Surrogate-model predictions

| crystal | theory | remark | work of separation [J m⁻²] |
|---|---|---|---|
| ZrRu(100) [Pm-3m]/Mo2N(001) [I4_1/amd] stack | ML-r2SCAN+rVV10 | - | 3.91 |
| BaPd(010) [Cmcm]/Sb(0001) [R-3m] stack | ML-r2SCAN+rVV10 | - | 0.86 |
| I-42m Cu2CdSnTe4(101) on P-3m1 MgCl2(0001) | ML-r2SCAN+rVV10 | - | 0.12 |
| LiPb(01-12) [R-3m]/ZnO(11-20) [P6_3mc] stack | ML-r2SCAN+rVV10 | this method failed a lab check: work of separation | 1.02 |
| P63/mmc Zr3Al3C5(0001) on P63/m Nb3S4(11-20) | ML-r2SCAN+rVV10 | - | 1.58 |
| CuPd(110)/ThO2(110) interface | ML-r2SCAN+rVV10 | this method failed a lab check: a work of adhesion's change between two substrates | 1.41 |
| Ni2Ge(100) [Pnma]/Bi4Ge3O12(100) [I-43d] stack | ML-r2SCAN+rVV10 | this method failed a lab check: work of separation | 1.14 |
| Fd-3m YPt2(110) on Pm-3m HoTl(110) | ML-r2SCAN+rVV10 | - | 3.11 |
| V2O5(001) [P2_1/m]/FeBO3(10-14) [R-3c] stack | ML-r2SCAN+rVV10 | - | 0.34 |
| R-3c Ti2O3(11-20) on Cmcm YGe(010) | ML-r2SCAN+rVV10 | - | 1.49 |
| Y(0001)/NiGe(111) interface | ML-r2SCAN+rVV10 | this method has passed no lab check, and failed one on pairs that react | 3.14 |
| ZnAl2O4(111) [Fd-3m]/MoS2(0001) [P6_3/mmc] stack | ML-r2SCAN+rVV10 | - | 1 |
| MnIr(101) [P4/mmm]/Os(0001) [P6_3/mmc] stack | ML-r2SCAN+rVV10 | - | 5.54 |
| InI(010) [Cmcm]/AlAs(110) [F-43m] stack | ML-r2SCAN+rVV10 | - | 0.35 |
| Ta(100) [Im-3m]/PrOCl(001) [P4/nmm] stack | ML-r2SCAN+rVV10 | this method failed a lab check: work of separation | 0.73 |
| YSi2(11-20) [P6/mmm]/CoPt(101) [P4/mmm] stack | ML-r2SCAN+rVV10 | - | 3.15 |
| P-421c Pd4Se(001) on Pm-3m VTc(110) | ML-r2SCAN+rVV10 | - | 4.51 |
| Y4C5(010) [Pbam]/Ho(0001) [P6_3/mmc] stack | ML-r2SCAN+rVV10 | - | 2.89 |
| HoS(100) [Fm-3m]/PaIr3(100) [Pm-3m] stack | ML-r2SCAN+rVV10 | - | 3.04 |
| SnF3(100) [Fm-3m]/MgSiAs2(001) [I-42d] stack | ML-r2SCAN+rVV10 | - | 1.78 |
| PaIr3(100) [Pm-3m]/KNiF3(100) [Pm-3m] stack | ML-r2SCAN+rVV10 | this method failed a lab check: work of separation | 1.74 |
| Cmcm FeAl6(001) on Fm-3m GeTe(111) | ML-r2SCAN+rVV10 | this method failed a lab check: work of separation | 1.43 |
| SrZrO3(001) [Pnma]/PtP2(110) [Pa-3] stack | ML-r2SCAN+rVV10 | - | 1.43 |
| Pd(111) on Ni2Si(210) (Co2Si structure) | ML-r2SCAN+rVV10 | this method has passed no lab check, and failed one on pairs that react | 4.04 |
| Fm-3m LuS(100) on P63/mmc TiSe(10-10) | ML-r2SCAN+rVV10 | - | 0.81 |
| TmMg(100) [Pm-3m]/MgTiO3(0001) [R-3] stack | ML-r2SCAN+rVV10 | this method failed a lab check: work of separation | 2.12 |
| Fm-3m TiN(100) on Pm-3m CsAu(100) | ML-r2SCAN+rVV10 | this method failed a lab check: work of separation | 0.68 |
| KTbS2(0001) [R-3m]/As2Te3(100) [C2/m] stack | ML-r2SCAN+rVV10 | - | 0.27 |
| Mo5Ge3(110) [I4/mcm]/NbP(001) [I4_1md] stack | ML-r2SCAN+rVV10 | - | 4.42 |
| TiSb2(101) [I4/mcm]/Ca4P2O(001) [I4/mmm] stack | ML-r2SCAN+rVV10 | this method failed a lab check: work of separation | 0.87 |
| P6/mmm VB2(10-12) on I41/amd MoB(001) | ML-r2SCAN+rVV10 | - | 5.05 |
| Ta2C(01-11) [P-3m1]/TiGa3(101) [I4/mmm] stack | ML-r2SCAN+rVV10 | - | 3.25 |